{"compound": "Hf3Cu4Sn2", "space_group": "P-62m", "method": "ML-r2SCAN", "imaginary part of the interband dielectric function at 1 eV": 27.4}
{"compound": "SiRu3O8", "space_group": "P42/mnm", "method": "ML-r2SCAN", "imaginary part of the interband dielectric function at 1 eV": 16.3}
{"compound": "Sr5Al9", "space_group": "R-3m", "method": "ML-r2SCAN", "imaginary part of the interband dielectric function at 1 eV": 31.2}
{"compound": "Ag2VCo3", "space_group": "R3m", "method": "ML-r2SCAN", "imaginary part of the interband dielectric function at 1 eV": 50.0}
{"compound": "Ca2BaZn3", "space_group": "Cm", "method": "ML-r2SCAN", "imaginary part of the interband dielectric function at 1 eV": 33.0}
{"compound": "Ni2AuSn4", "space_group": "R-3m", "method": "ML-r2SCAN", "imaginary part of the interband dielectric function at 1 eV": 29.8}
{"compound": "Sr4GaSiPd4", "space_group": "C2/c", "method": "ML-r2SCAN", "imaginary part of the interband dielectric function at 1 eV": 29.3}
{"compound": "HfIr14Zn", "space_group": "P4/mmm", "method": "ML-r2SCAN", "imaginary part of the interband dielectric function at 1 eV": 75}
{"compound": "Sc5PdZn4", "space_group": "P4/mmm", "method": "ML-r2SCAN", "imaginary part of the interband dielectric function at 1 eV": 12.2}
{"compound": "Ba2IrPdMn6", "space_group": "R-3m", "method": "ML-r2SCAN", "imaginary part of the interband dielectric function at 1 eV": 24.7}
{"compound": "La3Ir2Ga4", "space_group": "I4/m", "method": "ML-r2SCAN", "imaginary part of the interband dielectric function at 1 eV": 32.6}
{"compound": "Ca4Pd4Ge3", "space_group": "C2/c", "method": "ML-r2SCAN", "imaginary part of the interband dielectric function at 1 eV": 32.2}
{"compound": "IrV3Si4", "space_group": "Pm", "method": "ML-r2SCAN", "imaginary part of the interband dielectric function at 1 eV": 33.3}
{"compound": "Nb3W5", "space_group": "P21/c", "method": "ML-r2SCAN", "imaginary part of the interband dielectric function at 1 eV": 33.4}
{"compound": "AlGaGeRh3", "space_group": "Fm-3m", "method": "ML-r2SCAN", "imaginary part of the interband dielectric function at 1 eV": 17.5}
{"compound": "BaCaCuAl", "space_group": "R3m", "method": "ML-r2SCAN+rVV10", "imaginary part of the interband dielectric function at 1 eV": 30.7}
{"compound": "Sc4AgP4PtN4", "space_group": "Pmm2", "method": "ML-r2SCAN", "imaginary part of the interband dielectric function at 1 eV": 5.8}
{"compound": "Ba5Al10Cu4Au2", "space_group": "R-3m", "method": "ML-r2SCAN", "imaginary part of the interband dielectric function at 1 eV": 30.6}
{"compound": "Ta5Nb5Mo2", "space_group": "C2/m", "method": "ML-r2SCAN", "imaginary part of the interband dielectric function at 1 eV": 26.0}
{"compound": "Pd2ZrNi9", "space_group": "P4/mmm", "method": "ML-r2SCAN", "imaginary part of the interband dielectric function at 1 eV": 51.6}
{"compound": "VIrAl2", "space_group": "P4/mmm", "method": "ML-r2SCAN", "imaginary part of the interband dielectric function at 1 eV": 26.4}
{"compound": "Mg14CdBi", "space_group": "Amm2", "method": "ML-r2SCAN", "imaginary part of the interband dielectric function at 1 eV": 78}
{"compound": "Ag2MnSe3", "space_group": "Imm2", "method": "ML-r2SCAN+rVV10", "imaginary part of the interband dielectric function at 1 eV": 9.1}
{"compound": "MnZn3FeCo", "space_group": "P63/mmc", "method": "ML-r2SCAN", "imaginary part of the interband dielectric function at 1 eV": 29.4}